# Learned estimates of DFT results for known or invented materials (not first-principles results)

Task: estimate the ML-DFT (r2SCAN) result for Ag2PdF5 (space group C2/c).
Answer: mean electron mass 3 m_e

Task: estimate the ML-r2SCAN+rVV10 result for CaAgBiSe3 (space group P21/m).
Answer: mean electron mass 0.3 m_e

Task: estimate the ML-r2SCAN+U result for SrSO4·H2O (space group C2/c).
Answer: mean electron mass 0.5 m_e

Q: What does ML-DFT (r2SCAN) give for trirutile cobalt antimonate?
A: The mean electron mass is 0.3 m_e.

Q: What does ML-DFT (r2SCAN) give for PbHfTiSnO6 (space group R3m)?
A: The mean electron mass is 2.7 m_e.

Task: estimate the ML-DFT (r2SCAN) result for Rb2ReH9 (space group P-62m).
Answer: mean electron mass 3 m_e

Task: estimate the ML-r2SCAN+rVV10 result for Hg2HSeI4Cl7 (space group P-3).
Answer: mean electron mass 1.3 m_e

Q: What does ML-DFT (r2SCAN) give for Ca2Ta3Ga2SnN9 (space group P-1)?
A: The mean electron mass is 1.0 m_e.

Q: What does ML-r2SCAN+U give for BaNiPdO4 (space group Imma)?
A: The mean electron mass is 1.3 m_e.

Task: estimate the ML-r2SCAN+rVV10 result for Na3Sn2GeP3 (space group P31m).
Answer: mean electron mass 0.3 m_e

Task: estimate the ML-DFT (r2SCAN) result for Ca2BeZnO4 (space group Aea2).
Answer: mean electron mass 0.5 m_e

Task: estimate the ML-r2SCAN+U result for GaCr(DyO3)2 (space group R-3).
Answer: mean electron mass 1.9 m_e

Q: What does ML-r2SCAN+rVV10, without spin-orbit coupling, over all directions give for ScSbS3 (space group C2/m)?
A: The mean electron mass is 0.6 m_e.

Q: What does ML-DFT (r2SCAN) give for Sm4Ge3Te12 (space group R3c)?
A: The mean electron mass is 0.9 m_e.

Q: What does ML-r2SCAN+U give for LuV(SbO4)2F2 (space group P-1)?
A: The mean electron mass is 2.4 m_e.

Q: What does ML-DFT (r2SCAN) give for MgSn(SO4)2 (space group C2/m)?
A: The mean electron mass is 1.4 m_e.